Machine-learning estimates for known or invented materials (not first-principles results).

the AlₓGa₁₋ₓSb (x = 0.9375)–AlₓGa₁₋ₓSb (x = 0.1875) heterointerface, coherently strained to (001)-oriented InP was studied in ML-HSE06 + SOC (remark: this method failed a lab check), where its conduction band offset Ec(Al₀.₁₈₇₅Ga₀.₈₁₂₅Sb) − Ec(Al₀.₉₃₇₅Ga₀.₀₆₂₅Sb) equals 0.08 eV.
Within ML-HSE06 + SOC, Si0.09375Ge0.90625/GaAs on Si0.5625Ge0.4375(110) (remark: this method failed a lab check) is found to have a conduction band offset Ec(GaAs) − Ec(Si₀.₀₉₃₇₅Ge₀.₉₀₆₂₅) of 0.09 eV.
Within ML-HSE06 + SOC, the In₀.₃₁₂₅Al₀.₃₁₂₅Ga₀.₃₇₅As₀.₅Sb₀.₅–InₓAl₁₋ₓAs (x = 0.375) heterointerface, coherently strained to (001)-oriented InP (remark: this method failed a lab check) is found to have a conduction band offset Ec(In₀.₃₇₅Al₀.₆₂₅As) − Ec(In₀.₃₁₂₅Al₀.₃₁₂₅Ga₀.₃₇₅As₀.₅Sb₀.₅) of 0.02 eV.
the In₀.₈₁₂₅Ga₀.₁₈₇₅As₀.₆₈₇₅P₀.₃₁₂₅–In₀.₀₆₂₅Al₀.₂₅Ga₀.₆₈₇₅As₀.₄₃₇₅Sb₀.₅₆₂₅ heterointerface, coherently strained to (001)-oriented InP was studied in ML-HSE06 + SOC (remark: this method failed a lab check), where its conduction band offset Ec(In₀.₀₆₂₅Al₀.₂₅Ga₀.₆₈₇₅As₀.₄₃₇₅Sb₀.₅₆₂₅) − Ec(In₀.₈₁₂₅Ga₀.₁₈₇₅As₀.₆₈₇₅P₀.₃₁₂₅) equals 0.70 eV.